Predictions of a model fitted to DFT for known or invented materials (not first-principles results)

Task: estimate the ML-DFT-HSE06 result for Na4Bi2B2Pt2S11 (P21, No. 4).
Answer: predicted band gap 2.3 eV